Q: What does ML-DFT-r2SCAN give for the Ca3Fe2O6(102) surface [I4/mmm, No. 139]?
A: The surface energy is 1.04 J/m2.